Surrogate-model predictions for possibly hypothetical materials (not first-principles results).

[ML-r2SCAN with HSE06 band edges] ZrCr2/c-BN (110) Schottky junction (remark: this method failed a lab check): Schottky barrier Φ_n = 3.05 eV